Estimated by a model fitted to DFT

ML-r2SCAN+rVV10 predicts that Ti3AlN (111) on a Zr (0001) substrate has an interfacial work of separation of 4.4 J m-2.
ML-r2SCAN+rVV10 gives NbGa3 (112) on a Hf2Te (001) substrate an interfacial work of separation of 1.7 J m-2.
ML-r2SCAN+rVV10 predicts that Au (100) on a Ba5Sb4 (100) substrate (remark: this method failed a lab check: work of separation) has an interfacial work of separation of 1.9 J m-2.
ML-r2SCAN+rVV10 predicts that Zr2Si (001) on a PtO2 (110) substrate (remark: this method failed a lab check: work of separation) has an interfacial work of separation of 6.6 J m-2.
ML-r2SCAN+rVV10 gives rhombohedral CuAlO2 (01-12) on a SrHCl (001) substrate an interfacial work of separation of 0.4 J m-2.
ML-r2SCAN+rVV10 gives Ti2AlC (0001) on a NbAs (101) substrate an interfacial work of separation of 3.8 J m-2.
ML-r2SCAN+rVV10 predicts that I-42d CuInS2(101) on Ibam Ba2ZnSb2(010) has an interfacial work of separation of 0.8 J m-2.
ML-r2SCAN+rVV10 predicts that LaMg2 (111) on a Zr2Ni (110) substrate has an interfacial work of separation of 2.3 J m-2.
ML-r2SCAN+rVV10 predicts that Zr (0001) on a NbIr3 (110) substrate has an interfacial work of separation of 5.7 J m-2.
ML-r2SCAN+rVV10 gives Si3Ge (210) [diamond structure (310)] on a Ba3TiS5 (001) substrate an interfacial work of separation of 1.1 J m-2.
ML-r2SCAN+rVV10 gives Pnma YF3(010) on P42/nmc ZrO2(100) an interfacial work of separation of 1.2 J m-2.
ML-r2SCAN+rVV10 gives cubic BN (100) on a Ba2SnO4 (001) substrate an interfacial work of separation of 0.9 J m-2.